Machine-learning estimates, not calculations

Crystal	Functional	Remark	Work of separation [J/m²]
cubic NdB$_{6}$(111)/orthorhombic Li$_{3}$PO$_{4}$(100) stack	surrogate r2SCAN+rVV10	this method failed a lab check: work of separation	0.74
cubic Cu$_{3}$Au(100)/hexagonal VB$_{2}$(10-12) stack	surrogate r2SCAN+rVV10	-	3.89
cubic YMg(110)/monoclinic Ir$_{4}$Si$_{5}$(001) stack	surrogate r2SCAN+rVV10	-	3.16
tetragonal NbRu(101)/cubic NaCl(100) stack	surrogate r2SCAN+rVV10	this method failed a lab check: work of separation	0.44
cubic TaRuSb(100)/cubic SrTiO$_{3}$(100) stack	surrogate r2SCAN+rVV10	-	1.61
hexagonal GaN(11-20)/orthorhombic Bi$_{2}$TeO$_{6}$(010) stack	surrogate r2SCAN+rVV10	-	2.68
P21212 Pd7Se4(010) on P4/mmm K2PdCl4(100)	surrogate r2SCAN+rVV10	this method failed a lab check: work of separation	0.56
rhombohedral B$_{6}$As(10-11)/tetragonal SrZnF$_{4}$(112) stack	surrogate r2SCAN+rVV10	-	2.21